Machine-learning estimates, not calculations

When Ca on Sn's site next to Si on Sn's site in rutile SnO2 is calculated with surrogate HSE06 (remark: shallow levels aren't counted), the depth of the 0/-1 level below the CBM is 1.76 eV.

We ran surrogate HSE06 on a nearest-neighbor pair of Fe replacing a Ga atom and a Cu atom occupying a Ga site in wurtzite GaN (remark: shallow levels aren't counted) and found that its +1/0 thermodynamic level below the CBM is 3.18 eV.

When Al occupying one Hf site next to one Re atom in place of a host Hf atom in m-HfO2 is calculated with ML-predicted HSE06 (remark: shallow levels aren't counted), the charge transition level (+2/+1) below the conduction band minimum is 3.46 eV.

We ran ML-estimated HSE06 on substitutional tin on the aluminum sublattice beside carbon substituting for oxygen in α-Al2O3 (remark: shallow levels aren't counted) and found that its depth of the +5/+4 level below the CBM is 7 eV.